Surrogate-model predictions

When Sr(001) on TiAl-ended Ti3AlN(001) (antiperovskite structure) is calculated with ML-estimated r2SCAN+rVV10 (remark: this method has passed no lab check, and failed one on pairs that react), the work of separation is 1.2 J/m².